Neural-network predictions for materials that may not exist.

When TiN(001) deposited on YF₃(111) is calculated with ML-r2SCAN+rVV10 with HSE06 band edges, the barrier height Φ_Bn is 2.74 eV.

When CoAl(110) deposited on AlPO₄(101̄2) is calculated with ML-r2SCAN+rVV10 with HSE06 band edges, the barrier height Φ_Bn is 2.89 eV.

We ran ML-r2SCAN+D4 on AlSnTe3Cl in P2/m and found that its bulk modulus B_0 is 18.2 GPa.

When the (100) RuSb₃ surface in Im3̄, No. 204 is calculated with ML-r2SCAN+rVV10, the vacuum work function is 4.70 eV.